README: all listed values are machine-learned estimates of what the stated method would give and should not be cited as calculations or measurements. Some random noise has been added.

System: IrO2(100) (rutile structure) coated with W(110), with 0.83 ML of Al at the boundary (remark: this method has passed no lab check, and failed one on pairs that react); functional: estimated r2SCAN+rVV10; film-substrate work of separation (including relaxation, with the impurity remaining on the surface where it is more stable): about 3.1 J/m².
For LaAlO3(11-20) (rhombohedral perovskite structure) coated with W(110), with 1.2e15 atoms/cm² of N at the boundary (remark: this method failed a lab check: a work of adhesion's change between two substrates), we find the estimated r2SCAN+rVV10 relaxed adhesion energy (work per area to split the interface, minimized over which surface keeps the impurity) to be 1.16 J/m2.
We consider the interface between In(101) and TaN-ended Ta2N(-12-11) (ε-Fe2N structure) containing an amount of B equivalent to 1/3 ML (remark: not checked against measurements), for which the estimated r2SCAN work of adhesion (energy per area to part the interface into relaxed surfaces, leaving the impurity where the energy is lower) is 1.7 J/m².
Entry for the Nb(110)/Ti-ended Mn5Si3-type Ti5Si3(0001) junction incorporating B at an areal density of 10.5 nm^-2 (remark: not checked against measurements): estimated r2SCAN relaxed film-substrate work of separation = about 4.28 J/m².
When CoAl(110) on WSi-ended W5Si3(110) (W5Si3 structure) with a sheet density of 8.2e14 Cl atoms per cm² between them (remark: this method has passed no lab check, and failed one on pairs that react) is treated with estimated r2SCAN+rVV10, the work of separation after relaxation is about 0.6 J/m2.
